Estimates, from a fitted model

Columns: ML-estimated elastic constant C44 [GPa]; ML-estimated volume per atom V₀ [Å³]
intermetallic Pt₀.₉Sn₀.₁ (Fm3̄m, #225) | 76 15.4
intermetallic Ni₀.₁₉Au₀.₈₁ | 53 15.7
F6 Li2 Na1 Sb1 | 17.1 12.7
intermetallic Hf₀.₉Zn₀.₁ | 62 22
Al0.8Co6.32W0.22Mo0.66 | 144 11.6
lithium europium iodide LiEuI₃ | 8.1 36
Al0.096Ga0.704B6.32Se0.88 | 125 10.0
Cs2 Mg1 O14 Pb4 Ti2 | 32.0 15.7